# Estimates from a network trained on simulations for known or invented materials

Formula; Symmetry; Functional; Remark; Predicted band gap [eV]
AgBF4; Cmcm; ML-DFT-r2SCAN; -; 3.40
magnesium aluminum titanium oxide (MgAl₂TiO₆); No. 8; ML-DFT-r2SCAN; -; 3.51
NdSiO; No. 166; ML-DFT-r2SCAN; 4f levels left out; 0.74
Ba₂₄UTi₂TcO₃₂; No. 123; ML-DFT-r2SCAN; -; 0.58